Task: estimate the ML-r²SCAN result for ZrC2O5 (P-1).
Answer: modulus of rigidity (G) 32.9 GPa

Q: What does ML-r2SCAN+U+rVV10 give for CsSrMnCl6 (C2)?
A: The hole effective mass mh* is 12.5 m_0.